Values estimated by a neural network for possibly hypothetical materials.

[ML-r²SCAN+rVV10] trigonal Sm2O2S(0001)/cubic Ge(110) (remark: this method failed a lab check): work of separation = 0.7 J m⁻²
[ML-r²SCAN+rVV10] P63mc CdBr2(0001) [4H polytype] on Fm-3m KCl(100) (remark: this method failed a lab check): work of separation = 0.2 J m⁻²
[ML-r²SCAN+rVV10] cubic Nb3Te(110)/tetragonal CuBS2(101) (remark: this method failed a lab check): work of separation = 3.1 J m⁻²
[ML-r²SCAN+rVV10] rhombohedral MoB2(01-12)/hexagonal MoS2(0001) (remark: this method failed a lab check): work of separation = 1.2 J m⁻²
[ML-r²SCAN+rVV10] orthorhombic Cu3Sn(100)/orthorhombic PbZrO3(001) (remark: this method failed a lab check): work of separation = 1.0 J m⁻²
[ML-r²SCAN+rVV10] monoclinic InGa3N4(010) [wurtzite (11-20)]/rhombohedral AgInO2(01-12) (remark: this method failed a lab check): work of separation = 1.6 J m⁻²
[ML-r²SCAN+rVV10] cubic Y2C3(100)/cubic ScSb(100) (remark: this method failed a lab check): work of separation = 1.2 J m⁻²
[ML-r²SCAN+rVV10] rhombohedral Ti8C5(01-12)/rhombohedral RbTbSe2(10-14), fit 2 (remark: this method failed a lab check): work of separation = 1.0 J m⁻²
[ML-r²SCAN+rVV10] rhombohedral CuCrO2(1-102)/tetragonal TiAl(101) (remark: this method failed a lab check): work of separation = 2.5 J m⁻²
[ML-r²SCAN+rVV10] I4/mcm Fe2B(101) on I41/amd NbBO4(100) (remark: this method failed a lab check): work of separation = 1.6 J m⁻²
[ML-r²SCAN+rVV10] Pm-3m Ni3Si(110) on Im-3m W(100) (remark: this method failed a lab check): work of separation = 6.0 J m⁻²
[ML-r²SCAN+rVV10] orthorhombic FeSe2(101)/cubic Cu(100), fit 3 (remark: this method failed a lab check): work of separation = 1.8 J m⁻²
[ML-r²SCAN+rVV10] cubic MgPd(110)/cubic Al(111) (remark: this method failed a lab check): work of separation = 2.4 J m⁻²
[ML-r²SCAN+rVV10] cubic LiCl(100)/tetragonal CaHCl(001) (remark: this method failed a lab check): work of separation = 0.3 J m⁻²
[ML-r²SCAN+rVV10] hexagonal C(0001)/hexagonal ZnO(10-10) (remark: this method failed a lab check): work of separation = 0.4 J m⁻²
[ML-r²SCAN+rVV10] cubic BaS(100)/orthorhombic Cd2GeAs4(001) (remark: this method failed a lab check): work of separation = 0.4 J m⁻²